According to ML-r2SCAN, Cd and Hf on each other's sites in CdHfAs2 (I-42d) (charge: 0) has a swap energy ΔE_swap for two nearby atoms of 1.29 eV.